Machine-learning estimates for known or invented materials (not simulated directly).

With ML-HSE06, we obtain for substitutional fluorine on the oxygen site (F_{O}) in Y4NiO7 in C2/m (remark: further charges may be stable) a (0/−) level relative to the valence band maximum of 3.41 eV. Calculations on C on O's site in LiCuO in I4/mmm with ML-HSE06 (remark: further charges may be stable) yield a (0/−) level relative to the valence band maximum of 1.33 eV. Calculations on Pb on As's site in Ba3(AsO4)2 in R-3m with ML-HSE06 (remark: further charges may be stable) yield a (0/−) level relative to the valence band maximum of 2.06 eV. With ML-HSE06, we obtain for a vacancy on the fluorine sublattice (V_{F}) in KSrF3 in Pnma (remark: further charges may be stable) a (0/−) level relative to the valence band maximum of 8.26 eV.